HfTiO₄ (space group P2/c), Cr incorporated on the Hf sublattice by ML-HSE (remark: further charges may be stable) -> transition level above valence band (0/-1) 1.41 eV
Al₂GeSe₅ (space group C222₁) by ML-HSE -> predicted band gap 2.30 eV
TaCr₅C₄ (space group C2/m) by ML-r²SCAN -> phonon-limited resistivity at 300 K 92 μΩ cm
TiV (111) surface (space group Fd-3m) by ML-r2SCAN+rVV10 -> surface energy 2.38 J/m2
BaCuP2O7 (space group P21/c) by ML-r²SCAN (remark: without LO-TO splitting) -> top optical phonon 1204 cm-1
HfIr₃ (110)/hexagonal GaN (10-10) by ML-r2SCAN+rVV10 with HSE06 band edges (remark: this method failed a lab check) -> electron barrier 1.31 eV
amorphous Hf64Ti21Zr15 oxide by ML-r2SCAN+rVV10 (remark: a learned potential made the glass) -> Young's modulus 144 GPa
film of W (110) on MoO₂ (100) (tugarinovite type) by ML-r2SCAN+rVV10 (remark: this method failed a lab check) -> work of separation 2.75 J/m²
ZnIn₂Se₄ (100)/GaAs (100) by ML-r2SCAN+rVV10 with HSE06 band edges -> valence offset (film less substrate) -0.70 eV
Sc₄Ru₂ZnSi (space group R-3m) by ML-r²SCAN -> predicted band gap 0.00 eV
CuAlGeSe₄ (space group I-4), neutral Se vacancy, Se-rich by ML-r²SCAN -> defect formation energy 2.32 eV
HfTa₂O₇ (space group P6₃/m) by ML-r2SCAN+rVV10 -> hole mass 3.9 m_e
Ca2Ga2Ge (space group I4mm) by ML-r²SCAN -> predicted band gap 0.00 eV
LuTiTaO₆ (space group P312) by ML-r2SCAN+U -> bulk modulus 180 GPa
V2IrB2 (space group Pnnm) by ML-r²SCAN -> plasma frequency 3.25 eV
Pm-3m CsPbCl3(110) on I-42d CuInS2(101), fit 2 by ML-r2SCAN+rVV10 with HSE06 band edges -> valence offset (film less substrate) -0.26 eV
MgIn₂Sn (001) surface (space group P4/mmm) by ML-r²SCAN -> surface energy 0.42 J/m2
a-Ge₁₇Te₅₀Se₃₃ by ML-r2SCAN+rVV10 (remark: a learned potential made the glass) -> Young's modulus 17.0 GPa
Ca₃Cr₂Co₃TcPt₃ (space group P4/nmm) by ML-r²SCAN -> bulk modulus 95 GPa
Sm₂LuPuUAgO₁₀ (space group Pbca) by ML-HSE (remark: 4f levels left out) -> predicted band gap 2.40 eV
amorphous Ge37Bi9As54 by an ML model of a learned potential -> density 5.05 g/cm³
Sr3Ga2Se6 (space group I4/mmm), Rh on Sr's site by ML-DD-RSH-CAM (remark: further charges may be stable) -> transition level above valence band (0/-1) 1.47 eV
Hf2RuAu6 (space group C2/m) by ML-r²SCAN -> shear modulus 46.8 GPa
Sr₂Pd₂Al (space group C2/c) by ML-r²SCAN -> bulk modulus 56 GPa